These calculated values have been blurred a little, so none is exact

monoclinic HfO2 (space group P21/c), Y occupying one Hf site directly beside a single Nb atom replacing Hf
functional: approximate HSE06
binding energy of the -2 complex: -0.12 eV

wurtzite GaN (space group P63mc), complex of Mg occupying one Ga site and O substituting for N at nearest-neighbour separation
functional: approximate HSE06
complex binding energy for total charge 0: 1.29 eV